Surrogate-model predictions

crystal & symmetry & case & method & remark & result \\
\hline
α-Al2O3 & R-3c & interstitial C next to interstitial Na & ML-HSE06 & shallow levels aren't counted & transition level above valence band (+5/+3) 1.73 eV \\
zinc-blende cadmium telluride & F-43m & diffusion of interstitial tungsten, q = +1 & ML-estimated HSE06 & - & migration barrier 1 eV \\
wurtzite ZnO & P63mc & Hf on Zn's site next to interstitial Zn & ML-HSE06 & - & binding energy (positive if they attract) (between neutral defects) -0.7 eV \\
AlN & P63mc & Fe migration by the vacancy mechanism, wurtzite, on Al's site, paired with a vacancy of Al, charge -2 & ML-predicted HSE06 & - & migration barrier 2.58 eV \\
h-BN & P63/mmc & C on N's site next to Si on B's site & ML-predicted HSE06 & - & binding energy (positive if they attract) (Fermi level at the conduction band's bottom) -0.38 eV \\
monoclinic ZrO2 & P21/c & I on O's site next to interstitial K & ML-predicted HSE06 & shallow levels aren't counted & transition level above valence band (0/-2) 5.2 eV \\
B1 magnesium oxide & - & nearest-neighbor Ge_Mg–B_Mg pair & surrogate HSE06 & - & binding energy (positive if they attract) (Fermi level at the valence band's top) 0.15 eV \\
beta-gallium oxide & - & nearest-neighbor Va_Ga–La_Ga pair & ML-HSE06 & - & binding energy (positive if they attract) (La_Ga(0) + v_Ga(+1) → La_Ga–v_Ga(+1)) 0.94 eV \\
bixbyite In2O3 & Ia-3 & P on In's site next to S on O's site & ML-predicted HSE06 & shallow levels aren't counted & transition level above valence band (+2/0) 2.39 eV \\
silicon-I & - & nearest-neighbor Sc_Si–Cl_Si pair & surrogate HSE06 & - & binding energy (positive if they attract) (between neutral defects) 2.57 eV \\
rutile tin dioxide & P42/mnm & Va_Sn-mediated Ge_Sn diffusion, q = -4 & ML-estimated r2SCAN & - & migration barrier 2.27 eV \\
zinc-blende gallium phosphide & F-43m & nearest-neighbor F_i–Te_P pair & surrogate HSE06 & - & binding energy (positive if they attract) (Te_P(+1) + F_i(-1) → Te_P–F_i(0)) 0.55 eV \\